Output of a DFT surrogate for materials that may not exist.

ML-DFT-r2SCAN run on HfTiFeRu in P4mm, no. 99, neutral Hf vacancy (V_Hf), Hf-rich finished: defect formation energy = 3.90 eV
ML-DFT-r2SCAN run on Mg4ZrN4 in P-1, no. 2, neutral N vacancy (V_N), N-rich finished: defect formation energy = 3.16 eV
ML-r2SCAN+rVV10 run on MgHfNi2Bi2 in I-42d, no. 122, neutral Ni vacancy (V_Ni), Ni-rich finished: defect formation energy = 0.91 eV
ML-DFT-r2SCAN run on SrSnS3 in C2/c, no. 15, neutral S vacancy (V_S), S-rich finished: defect formation energy = 1.19 eV
ML-DFT-r2SCAN run on CaTiO3 in Ibca, no. 73, neutral O vacancy (V_O), O-rich finished: defect formation energy = 5.47 eV
ML-DFT-r2SCAN run on Ce2CdGeN6 in R-3m, no. 166, neutral N vacancy (V_N), N-rich finished: defect formation energy = -0.31 eV
ML-r2SCAN+rVV10 run on WMoSe4 in P-6m2, no. 187, neutral W vacancy (V_W), W-rich finished: defect formation energy = 5.68 eV
ML-DFT-r2SCAN run on PbGaAsO5 in P31, no. 144, neutral O vacancy (V_O), O-rich finished: defect formation energy = 2.28 eV
ML-DFT-r2SCAN run on LaAsPRhO8 in R32, neutral O vacancy, O-rich finished: defect formation energy = 2.89 eV
ML-DFT-r2SCAN run on Li8Te3S in I4/mmm, neutral S vacancy, S-rich finished: defect formation energy = 5.07 eV
ML-DFT-r2SCAN run on NaScZr2B5 in P-3m1, no. 164, neutral Na vacancy (V_Na), Na-rich finished: defect formation energy = 0.90 eV
ML-DFT-r2SCAN run on AgPTe in Pnma, neutral Ag vacancy, Ag-rich finished: defect formation energy = 0.13 eV